Estimated by a model fitted to DFT

* alpha-GaN, W substituting for Ga next to interstitial Na: surrogate HSE06 neutral-state association energy 0.48 eV
* diamond cubic Si in Fd-3m, complex of interstitial C and a Si atom at an interstitial site: ML-estimated HSE06 E_B (neutral) 3.27 eV
* α-quartz SiO2, As_O substitutional defect as a nearest neighbour of Si at a site normally held by O: surrogate HSE06 binding energy (positive if they attract) (As_O(0) + Si_O(0) → As_O–Si_O(0)) 3.25 eV
* monoclinic ZrO2 in P21/c, Sn_Zr substitution paired with a Mn interstitial: ML-HSE06 (remark: shallow levels aren't counted) ε(+1/0) − E_V 3.49 eV
* zinc-blende CdTe in F-43m, complex of substitutional bromine on the tellurium sublattice and fluorine on the tellurium site: ML-estimated HSE06 binding energy (positive if they attract) (Br_Te(+1) + F_Te(+1) → Br_Te–F_Te(+2)) 0.02 eV
* β-Ga2O3, W at a site normally held by Ga paired with the V_Ga defect at nearest-neighbour distance: ML-HSE06 (remark: shallow levels aren't counted) ε(+1/0) − E_V 1.28 eV
* α-Al2O3, Y_Al-Ni_i pair: ML-predicted HSE06 (remark: shallow levels aren't counted) ε(0/-1) − E_V 7.52 eV
* InGaZnO4 in P2/m, Mn at a site normally held by Ga adjacent to interstitial In, an ordered alloy: ML-estimated HSE06 energy gain upon Mn_Ga(0) + In_i(+1) → Mn_Ga–In_i(+1) 0.63 eV
* baddeleyite-type HfO2, Cd on Hf's site next to La on Hf's site: ML-HSE06 complex binding energy for total charge -1 0.96 eV
* zinc-blende InP in F-43m, C on P's site next to interstitial vanadium (V, which isn't a vacancy): ML-estimated HSE (remark: shallow levels aren't counted) double donor level (2+/+) below Ec 0.62 eV
* zinc-blende ZnSe, indium in place of one zinc atom next to zirconium at a zinc site: ML-HSE06 pair binding energy at total charge +1 0.16 eV
* rutile GeO2, complex of Ta at a Ge site and interstitial K: ML-estimated HSE06 binding energy (positive if they attract) (Ta_Ge(+1) + K_i(+1) + 2 e⁻ → Ta_Ge–K_i(0)) -0.24 eV
* HfZrO4, Cr on interstitial sites in the +4 charge state, ordered ferroelectric: estimated HSE06 rate-limiting migration barrier 2.39 eV
* h-BN in P63/mmc, interstitial C next to interstitial vanadium (V, which isn't a vacancy): ML-estimated DFT-HSE06 (remark: shallow levels aren't counted) transition level above valence band (0/-1) 3.99 eV
* wurtzite AlN, complex of an extra, interstitial Be atom and a K atom at an interstitial site: ML-HSE06 binding energy associated with Be_i(0) + K_i(-1) → Be_i–K_i(-1) 0.76 eV
* rutile SnO2, nearest-neighbor pair of substitutional sodium on the tin sublattice and boron in place of one tin atom: surrogate HSE06 pair binding energy (B_Sn(0) + Na_Sn(-1) → B_Sn–Na_Sn(-1)) 1.7 eV